Surrogate-model predictions

Calculations on Rb₂Se (111) (Fm3̄m) grown on InVO₄ (010) (Cmcm) with ML-predicted r²SCAN+rVV10 yield a work of separation of 0.5 J/m^2.
Calculations on Bi (0001) (R3̄m) grown on HfC (100) (Fm3̄m) with ML-predicted r²SCAN+rVV10 yield a work of separation of 0.7 J/m^2.
Calculations on Pm-3m MgAg(110) on R-3c Al2O3(0001) with ML-predicted r²SCAN+rVV10 (remark: this method failed a lab check: work of separation) yield a work of separation of 1.5 J/m^2.
With ML-predicted r²SCAN+rVV10, we obtain for TiAl(101) on NaTaO3(010) (orthorhombic perovskite structure) (remark: this method failed a lab check: a work of adhesion's change between two substrates) a work of separation of 1 J/m^2.